Within ML-DFT (r2SCAN), MgSO$_3$ [Pmma, #51] is found to have a mean lattice thermal conductivity with one isotope of each element at 300 K by the Boltzmann equation in r2SCAN of 8.4 W/(m K).
Within ML-r2SCAN+rVV10, cubic ZrRh$_3$(110)/cuprite Cu$_2$O(111), coincidence cell 2 (remark: this method failed a lab check) is found to have a work of separation of 3.06 J/m².
Within ML-DFT (r2SCAN), BaHf2Ti2Al2O12 [P21] is found to have an estimated band gap of 3.63 eV.
Within ML-DFT (r2SCAN), BaLaFe$_3$O$_7$ [P$\bar{1}$, #2] is found to have a static permittivity of 16.4.
Within ML-r2SCAN+rVV10, BiTeS3 [P21/c] is found to have an energy of formation of -0.15 eV/atom.
Al$_{23.9}$Hf$_{16.6}$O$_{40.5}$N$_{19}$ glass was studied in ML-DFT (r2SCAN) (remark: a learned potential made the glass), where its static dielectric constant equals 14.6.
N$_8$H$_9$ClO$_2$ [Cmc2$_1$, #36] was studied in ML-r2SCAN+rVV10, where its estimated band gap equals 4.45 eV.
Within ML-r2SCAN+rVV10, the (100) surface of Cu2ZnSnTe2S2 [Fmm2] is found to have a surface energy of 0.50 J/m2.